Calculated results with some random noise added

m-HfO2, Lu on Hf's site next to Y on Hf's site / approximate HSE06 (remark: the host may rearrange around Lu_Hf–Y_Hf(+2); the host may rearrange around Y_Hf(+1)) / defect-pair binding energy for Lu_Hf(+1) + Y_Hf(+1) → Lu_Hf–Y_Hf(+2) 1.23 eV
monoclinic ZrO2 (P21/c), niobium at a zirconium site next to a hydrogen interstitial / approximate HSE06 / energy released by the reaction Nb_Zr(0) + H_i(-1) → Nb_Zr–H_i(-1) -0.19 eV